# Estimates from a network trained on simulations for materials that may not exist (not simulated directly)

bcc molybdenum, dilute Nb impurity | ML-DFT-r2SCAN | heat of solution ΔH_sol from the pure element -0.48 eV